Machine-learning estimates, not calculations

ML-predicted HSE06 gives the nearest-neighbour pair of one H atom in an interstitial position and the Ta_Y substitutional defect in cubic Y2O3 (remark: shallow levels aren't counted) a E(-1/-2) − E_VBM of 5.58 eV.
estimated HSE06 gives B occupying one Hf site immediately neighbouring one W atom in place of a host Hf atom in zircon-type HfSiO4 (remark: shallow levels aren't counted) a (+1/0) level measured from the valence band maximum of 3.36 eV.
ML-HSE06 predicts that the nearest-neighbour configuration of the Fe_Al substitutional defect and Cl on the O sublattice in corundum (Al2O3) (remark: shallow levels aren't counted) has a transition level for +1/0 relative to the VBM of 3.59 eV.
ML-estimated HSE06 predicts that a Co atom at an interstitial site beside Al in place of one Ca atom in CaF2 (space group Fm-3m) (remark: shallow levels aren't counted) has a (+2/+1) level measured from the valence band maximum of 6.44 eV.
ML-estimated HSE06 predicts that a tin atom occupying a hafnium site beside barium replacing a hafnium atom in polar orthorhombic HfO2 (space group Pca21) (remark: shallow levels aren't counted) has a -2/-4 level, VBM-referenced of 4.93 eV.
estimated HSE06 gives a Co_C substitution paired with a chlorine interstitial in 3C-SiC (remark: shallow levels aren't counted) a ε(+1/0) − E_V of 1.16 eV.
ML-predicted HSE06 gives an extra C atom between lattice sites with the La_Zr substitutional defect as its nearest neighbour in monoclinic ZrO2 (remark: shallow levels aren't counted) a transition level for -1/-2 relative to the VBM of 3.81 eV.
ML-HSE06 predicts that Mg on Ti's site next to Mo on Ti's site in rutile TiO2 (remark: shallow levels aren't counted) has a ε(0/-1) above the valence band maximum of 2.42 eV.
estimated HSE06 predicts that a complex of sulfur substituting for oxygen and selenium in place of one oxygen atom in α-quartz SiO2 (space group P3221) (remark: shallow levels aren't counted) has a +1/0 level relative to the VBM of 2.16 eV.
surrogate HSE06 gives the first-neighbour pair formed by the P_Hf substitutional defect and N substituting for O in Hf0.5Zr0.5O2 in hafnia's polar orthorhombic form, with Hf and Zr in alternate (001) planes (remark: shallow levels aren't counted) a ε(+2/0) above the valence band maximum of 1.94 eV.
ML-estimated HSE06 predicts that Mn on Ga's site next to Sb on In's site in InGaZnO4 (space group P2/m) (an ordered alloy) (remark: shallow levels aren't counted) has a ε(+3/+2) − E_V of 0.53 eV.
ML-predicted HSE06 gives a nearest-neighbor pair of a N interstitial and a Be_C substitution in cubic diamond (C) (remark: shallow levels aren't counted) a transition level above valence band (0/-1) of 2.28 eV.